## amorphous Si41Y27Sc18Ti14 oxynitride with 36% N
ML-r²SCAN results
remark: a learned potential made the glass
formation energy: -2.61 eV/atom

## amorphous Sb7Ga7Se45Te41
ML-r²SCAN+D3 results
remark: a learned potential made the glass
formation energy: -0.05 eV/atom

## amorphous Sb16Ge18Te6S60
ML-r²SCAN+D3 results
remark: a learned potential made the glass
formation energy: -0.23 eV/atom

## amorphous La57Al22Si21 oxide
ML-r²SCAN results
remark: a learned potential made the glass
formation energy: -3.45 eV/atom

## amorphous SiSbSeS (atomic ratio Si:Sb:Se:S = 16:36:18:30)
ML-r²SCAN+D3 results
remark: a learned potential made the glass
formation energy: -0.30 eV/atom

## amorphous Si15.5Al9.7Sr9.3Y4.3O61.2
ML-r²SCAN results
remark: a learned potential made the glass
formation energy: -3.21 eV/atom

## amorphous Ge35Si6S59
ML-r²SCAN+D3 results
remark: a learned potential made the glass
formation energy: -0.31 eV/atom

## amorphous GaSiSbTeSe (atomic ratio Ga:Si:Sb:Te:Se = 18:17:19:34:12)
ML-r²SCAN+D3 results
remark: a learned potential made the glass
formation energy: -0.13 eV/atom

## amorphous Ta14Si10.9Sr9.2O65.9
ML-r²SCAN results
remark: a learned potential made the glass
formation energy: -3.08 eV/atom

## amorphous SbTeSe (atomic ratio Sb:Te:Se = 10:63:27)
ML-r²SCAN+D3 results
remark: a learned potential made the glass
formation energy: 0.05 eV/atom

## amorphous Si19Ga81
ML-r²SCAN+D3 results
remark: a learned potential made the glass
formation energy: -0.56 eV/atom

## amorphous Si19.5La11.2Al5.4O63.9
ML-r²SCAN results
remark: a learned potential made the glass
formation energy: -3.23 eV/atom

## amorphous GeSbTeSe (atomic ratio Ge:Sb:Te:Se = 17:6:57:20)
ML-r²SCAN+D3 results
remark: a learned potential made the glass
formation energy: 0.01 eV/atom

## amorphous Mg32La32Si22Hf14 oxide
ML-r²SCAN results
remark: a learned potential made the glass
formation energy: -3.26 eV/atom

## amorphous SiAsSe (atomic ratio Si:As:Se = 7:21:72)
ML-r²SCAN+D3 results
remark: a learned potential made the glass
formation energy: -0.07 eV/atom

## amorphous Al17.4Si14.6La7.5O48.4N12.1
ML-r²SCAN results
remark: a learned potential made the glass
formation energy: -2.77 eV/atom

## amorphous Ta12.6Si12.6La7.1O67.6
ML-r²SCAN results
remark: a learned potential made the glass
formation energy: -3.13 eV/atom

## amorphous Mg56La28Si16 oxide
ML-r²SCAN results
remark: a learned potential made the glass
formation energy: -3.14 eV/atom

## amorphous Ge28As26Te46
ML-r²SCAN+D3 results
remark: a learned potential made the glass
formation energy: 0.09 eV/atom

## amorphous Si36Ga8Se56
ML-r²SCAN+D3 results
remark: a learned potential made the glass
formation energy: -0.34 eV/atom

## amorphous Al41Ta27Si19La13 oxide
ML-r²SCAN results
remark: a learned potential made the glass
formation energy: -3.14 eV/atom

## amorphous Ge22As7Se71
ML-r²SCAN+D3 results
remark: a learned potential made the glass
formation energy: -0.12 eV/atom

## amorphous AsSbSe (atomic ratio As:Sb:Se = 39:16:45)
ML-r²SCAN+D3 results
remark: a learned potential made the glass
formation energy: -0.03 eV/atom

## amorphous Al18.7La12.1Si5.1Sc3.1O61
ML-r²SCAN results
remark: a learned potential made the glass
formation energy: -3.36 eV/atom